# Values estimated by a neural network

With ML-r²SCAN+rVV10 with HSE06 band edges, we obtain for the single-layer arsenene/IrO2 (110) interface (remark: this method failed a lab check) an n-SBH of 0.7 eV.